Machine-learning estimates for real and hypothetical materials (not simulated directly).

compound & functional & ρ [g cm⁻³] \\
\hline
amorphous Ga$_{36}$Si$_{16}$As$_7$Se$_{41}$ (at.%) & an ML model of a learned potential & 4.3 \\
amorphous Si$_{0.76}$Ta$_{0.14}$Y$_{0.1}$O$_{1.323}$N$_{0.465}$ & an ML model of a learned potential & 3.6 \\
amorphous As87Al8Y5 oxynitride with 9% N & an ML model of a learned potential & 3.7 \\
amorphous As38Ge22Ga16S24 & an ML model of a learned potential & 4.3 \\
amorphous As49Te51 & an ML model of a learned potential & 5.3 \\
amorphous As$_{45}$Sb$_7$S$_{48}$ (at.%) & an ML model of a learned potential & 3.4 \\
amorphous Ge$_{12}$Si$_{30}$S$_{58}$ (at.%) & an ML model of a learned potential & 2.0 \\
amorphous (SiO$_2$)$_{0.92}$(SrO)$_{0.08}$ & an ML model of a learned potential & 2.4 \\
amorphous Ga$_{13}$As$_{10}$Se$_{77}$ (at.%) & an ML model of a learned potential & 4.3 \\
amorphous (Al$_2$O$_3$)$_{0.524}$(Ta$_2$O$_5$)$_{0.381}$(SiO$_2$)$_{0.095}$ & an ML model of a learned potential & 5.0 \\
amorphous Ta40Sb35Y25 oxynitride with 40% N & an ML model of a learned potential & 6.1 \\
amorphous Ge$_{27}$Si$_{12}$S$_{61}$ (at.%) & an ML model of a learned potential & 2.6 \\
amorphous Si$_{0.71}$Mg$_{0.29}$O$_{1.489}$N$_{0.147}$ & an ML model of a learned potential & 2.5 \\
amorphous Si$_{29}$As$_{16}$Te$_9$Se$_{46}$ (at.%) & an ML model of a learned potential & 3.5 \\
amorphous Ge$_{16}$As$_{41}$Se$_{43}$ (at.%) & an ML model of a learned potential & 4.3 \\
amorphous Si30Te70 & an ML model of a learned potential & 4.3 \\